# Estimates from a network trained on simulations for known or invented materials

Within ML-r²SCAN with hybrid band edges, the interface between AlN and 1L WS$_2$ (remark: a learned potential made the glass; this method failed a lab check) is found to have a conduction band offset (CBO, AlN relative to WS$_2$) of 1.2 eV. Within ML-r²SCAN with HSE06 band edges, the point defect C$_\text{O}$ in Bi$_{10}$Mo$_3$O$_{24}$ (space group C2) (defect formation energy minimized over growth conditions) (remark: further charges may be stable) is found to have a defect formation energy with E$_F$ halfway between the VBM and CBM of 3.8 eV.